These calculated values have been blurred a little, so none is exact.

Method: approximate HSE; property: binding energy (positive if they attract) (between neutral defects); structure: Te on Si's site next to interstitial Si in diamond cubic Si (Fd-3m) (remark: the host may rearrange around Te_Si–Si_i(0)); value: about 2.01 eV.
With the approximate HSE functional, the binding energy (positive if they attract) (between neutral defects) for C on N's site next to Si on N's site in β-Si3N4 (P63/m) works out to about 4.20 eV.
Using approximate HSE, we find that the binding energy (positive if they attract) (between neutral defects) for the C(N)–C(N) center in AlN (aluminum nitride) is about 0.57 eV.
We consider C on Si's site next to Mg on Si's site in β-Si3N4 (P63/m), for which the approximate HSE binding energy (positive if they attract) (between neutral defects) is 3.0 eV.
